In2AsP (110) contacted by Hf was studied in ML-r²SCAN, where its interfacial energy σ equals -1.19 J m-2. tetragonal PtGe7Te16 (space group I-4) was studied in ML-r²SCAN (remark: without LO-TO splitting), where its highest optical phonon frequency at Γ equals 231 cm^-1.